Q: What does ML-r²SCAN+rVV10 shifted to the HSE06 gap give for CaAl2I8 in I41/acd?
A: The static refractive index n(0) is 1.95.

Task: estimate the ML-r²SCAN+rVV10 shifted to the HSE06 gap result for Lu5P3Se13S2 in Cm.
Answer: static refractive index n(0) 2.55

Task: estimate the ML-r²SCAN shifted to the HSE06 gap result for rhombohedral Cs2NpW3O12 in R-3m.
Answer: static refractive index n(0) 2.16

Q: What does ML-r²SCAN+rVV10 shifted to the HSE06 gap give for orthorhombic RbNaS3 in Cmc2_1?
A: The static refractive index n(0) is 2.01.

Task: estimate the ML-r²SCAN+rVV10 shifted to the HSE06 gap result for monoclinic C12H17ClFRbS in P2_1.
Answer: static refractive index n(0) 1.66

Q: What does ML-r²SCAN+rVV10 shifted to the HSE06 gap give for triclinic CuC3N3H4Cl in P-1?
A: The static refractive index n(0) is 1.80.

Q: What does ML-r²SCAN shifted to the HSE06 gap give for cubic Rb2MoTeO6 in Fm-3m?
A: The static refractive index n(0) is 2.39.

Q: What does ML-r²SCAN shifted to the HSE06 gap give for Mg2Cu3O5 in Cmmm?
A: The static refractive index n(0) is 2.32.

Task: estimate the ML-r²SCAN+U+rVV10 shifted to the HSE06 gap result for monoclinic CrAsBr6 in C2.
Answer: static refractive index n(0) 2.35

Q: What does ML-r²SCAN shifted to the HSE06 gap give for KCu7MgO2(SeO3)2Cl9 in C2/m?
A: The static refractive index n(0) is 1.89.

Q: What does ML-r²SCAN shifted to the HSE06 gap give for triclinic Ag3ReO2(CN)4 in P-1?
A: The static refractive index n(0) is 2.01.

Task: estimate the ML-r²SCAN+U shifted to the HSE06 gap result for monoclinic SrCu(PO4)2 in C2/m.
Answer: static refractive index n(0) 2.26

Task: estimate the ML-r²SCAN shifted to the HSE06 gap result for ThMg3VN5 in P4/nmm.
Answer: static refractive index n(0) 2.62

Task: estimate the ML-r²SCAN shifted to the HSE06 gap + SOC result for triclinic BiB4S6(SH)3 in P-1.
Answer: static refractive index n(0) 2.42

Task: estimate the ML-r²SCAN shifted to the HSE06 gap + SOC result for monoclinic Cr2SiO5 in P2_1.
Answer: static refractive index n(0) 1.98

Q: What does ML-r²SCAN shifted to the HSE06 gap give for monoclinic Ag2CeIrF6 in C2/m?
A: The static refractive index n(0) is 1.87.

Q: What does ML-r²SCAN+rVV10 shifted to the HSE06 gap give for Sr2LaAlSe5 in Cmc21?
A: The static refractive index n(0) is 2.39.

Q: What does ML-r²SCAN+rVV10 shifted to the HSE06 gap give for monoclinic Si6H4S4 in P2_1/c?
A: The static refractive index n(0) is 2.32.

Task: estimate the ML-r²SCAN shifted to the HSE06 gap + SOC result for PbHf(SbO3)2 in R-3c.
Answer: static refractive index n(0) 2.26

Task: estimate the ML-r²SCAN+U shifted to the HSE06 gap result for tetragonal Nd3Hf7Nb3V2O30 in P-4.
Answer: static refractive index n(0) 2.13

Task: estimate the ML-r²SCAN+rVV10 shifted to the HSE06 gap result for triclinic C24H16F4Ag2O4 in P-1.
Answer: static refractive index n(0) 1.80

Q: What does ML-r²SCAN+U shifted to the HSE06 gap give for cubic K2GeVF6 in Fm-3m?
A: The static refractive index n(0) is 1.61.

Q: What does ML-r²SCAN+rVV10 shifted to the HSE06 gap give for orthorhombic RbNbF6 in Cmme?
A: The static refractive index n(0) is 1.503.

Q: What does ML-r²SCAN shifted to the HSE06 gap give for Cs2SrNp2O7 in I4/mmm?
A: The static refractive index n(0) is 1.95.

Q: What does ML-r²SCAN+rVV10 shifted to the HSE06 gap give for trigonal Li3AgICl3 in P-31m?
A: The static refractive index n(0) is 1.81.

Task: estimate the ML-r²SCAN+U shifted to the HSE06 gap result for monoclinic NiGaW2O8 in Pc.
Answer: static refractive index n(0) 2.45

Task: estimate the ML-r²SCAN shifted to the HSE06 gap result for tetragonal AgMg2AlSe4 in I-42m.
Answer: static refractive index n(0) 2.25

Q: What does ML-r²SCAN shifted to the HSE06 gap give for K2TiGe6O15 in P2/m?
A: The static refractive index n(0) is 1.76.

Q: What does ML-r²SCAN+rVV10 shifted to the HSE06 gap give for monoclinic NaTeO2 in P2/c?
A: The static refractive index n(0) is 2.28.

Q: What does ML-r²SCAN shifted to the HSE06 gap give for monoclinic KBi(CO3)2 in P2_1?
A: The static refractive index n(0) is 1.77.

Task: estimate the ML-r²SCAN shifted to the HSE06 gap result for triclinic Nd2Ho2ZrP2S13 in P-1.
Answer: static refractive index n(0) 2.46

Task: estimate the ML-r²SCAN shifted to the HSE06 gap result for monoclinic PbMgTi2O6 in C2/c.
Answer: static refractive index n(0) 2.09